# A fitted model's guesses for possibly hypothetical materials

We ran ML-r²SCAN+rVV10 on amorphous Sn59Ga28Zn13 oxide (remark: a learned potential made the glass) and found that its density is 6.2 g/cm^3.
We ran ML-r²SCAN+rVV10 on non-crystalline Se-P-Sr (37 at.% P and 12 at.% Sr, balance Se) (remark: a learned potential made the glass) and found that its density is 3.9 g/cm^3.
We ran ML-r²SCAN+rVV10 on non-crystalline Sr-Si-Ti-O (cation ratio Sr:Si:Ti = 77:15:8) (remark: a learned potential made the glass) and found that its density is 4.2 g/cm^3.
When non-crystalline Te-Zr-Se (33 at.% Zr and 28 at.% Se, balance Te) is calculated with ML-r²SCAN+rVV10 (remark: a learned potential made the glass), the density is 5.4 g/cm^3.
We ran ML-r²SCAN+rVV10 on non-crystalline aluminum hafnium zirconium oxide (Al₀.₄₅Hf₀.₂₈Zr₀.₂₇O₁.₇₇₅) (remark: a learned potential made the glass) and found that its density is 5.9 g/cm^3.
When amorphous Si38Al36Y26 oxynitride with 30% N is calculated with ML-r²SCAN+rVV10 (remark: a learned potential made the glass), the density is 3.6 g/cm^3.
When non-crystalline Si₁₉.₈Ta₁₆.₂O₃₂N₃₂ is calculated with ML-r²SCAN+rVV10 (remark: a learned potential made the glass), the density is 5.9 g/cm^3.
When non-crystalline silicon barium magnesium oxide (Si₀.₆₁Ba₀.₂₈Mg₀.₁₁O₁.₆₁) is calculated with ML-r²SCAN+rVV10 (remark: a learned potential made the glass), the density is 3.5 g/cm^3.
We ran ML-r²SCAN+rVV10 on amorphous In3Ti3Al75S19 (remark: a learned potential made the glass) and found that its density is 3.1 g/cm^3.
When non-crystalline silicon bismuth germanium lanthanum oxide (Si₀.₅Bi₀.₃₄Ge₀.₁La₀.₀₆O₁.₈) is calculated with ML-r²SCAN+rVV10 (remark: a learned potential made the glass), the density is 5.2 g/cm^3.
We ran ML-r²SCAN+rVV10 on non-crystalline Ge-Se-Sb-As (35 at.% Se, 22 at.% Sb and 5 at.% As, balance Ge) (remark: a learned potential made the glass) and found that its density is 5.2 g/cm^3.
When amorphous Fe96Sn4 oxynitride with 30% N is calculated with ML-r²SCAN+rVV10 (remark: a learned potential made the glass), the density is 5.4 g/cm^3.